# Approximate values from a learned model for real and hypothetical materials

Crystal	Functional	Remark	Work of separation [J/m²]
I-4 Cu2ZnSnS4(100) on R-3 MgPdF6(01-12)	ML-r²SCAN+rVV10	this method failed a lab check	0.9
Pbam Ru5Si3(010) on Pm-3m HoTl(110)	ML-r²SCAN+rVV10	this method failed a lab check	3.4
orthorhombic YAlO3(100)/cubic GaSb(110)	ML-r²SCAN+rVV10	this method failed a lab check	0.7
monoclinic Bi2In4S9(001)/tetragonal La2O2Te(102)	ML-r²SCAN+rVV10	this method failed a lab check	0.8